ML estimates for materials that may not exist.

We ran ML-r2SCAN meta-GGA on monoclinic Li4Ir [P2/c, monoclinic] and found that its energy of formation is -0.06 eV per atom. When a-Si0.92Sr0.08O1.92 is calculated with an ML model of a learned potential, the density is 2.38 g/cm³. When BiAl0.5Sc0.5O3/CaSnO3 on SrTiO3(001) is calculated with an ML model of a dielectric-dependent hybrid + SOC (remark: this method failed a lab check), the electron barrier from the first layer into the second is 0.34 eV. When Co0.49Fe0.38Mg0.13 metallic glass is calculated with ML-r2SCAN meta-GGA (remark: a learned potential made the glass), the formation energy is 0.06 eV/atom.